At the ML-DFT-HSE06 level, S44As24Si22Ga10 glass (remark: a learned potential made the glass) shows an estimated bandgap without tail states of 2.49 eV.
According to ML-r2SCAN+rVV10, Li12H22S6Zn (P-1) has an electron band mass of 0.90 m₀.